1. Eu3SiCo [Pnma]: ML-r²SCAN formation energy per atom -0.26 eV per atom
2. C₁₀H₁₂I₈N₂Te [#15]: ML-r2SCAN+rVV10 formation energy per atom -0.09 eV per atom
3. Ir₂HoB₂ [#139]: ML-r²SCAN formation energy per atom -0.86 eV per atom
4. AuBi₁₀ScCa₆Ba₆ [#71]: ML-r2SCAN+rVV10 formation energy per atom -1.07 eV per atom
5. Sm₂Se₃O₉ [#2]: ML-r²SCAN formation energy per atom -2.01 eV per atom
6. Sn₃Au₇Y₃ [#176]: ML-r²SCAN formation energy per atom -0.65 eV per atom
7. YPd2Sn3 [P6/mmm]: ML-r²SCAN formation energy per atom -0.54 eV per atom
8. NiMgAsPO₇ [#9]: ML-r2SCAN+U formation energy per atom -2.09 eV per atom
9. AlGaPd₄Fe₂ [#123]: ML-r²SCAN formation energy per atom -0.46 eV per atom
10. ScCu₄Te₄ [#121]: ML-r²SCAN formation energy per atom -0.39 eV per atom
11. Ce5LaN6 [C2/m]: ML-r²SCAN formation energy per atom -1.67 eV per atom
12. CuZn₂SrGe [#107]: ML-r²SCAN formation energy per atom -0.35 eV per atom
13. Bi₂Ag₂GeSe₆ [#9]: ML-HSE formation energy per atom -0.30 eV per atom
14. Al₁₁Ti₅ [#99]: ML-r²SCAN formation energy per atom -0.42 eV per atom
15. NiZnSr [#63]: ML-r²SCAN formation energy per atom -0.15 eV per atom
16. Sc5GaTe5 [Fd-3m]: ML-r2SCAN+rVV10 formation energy per atom -1.27 eV per atom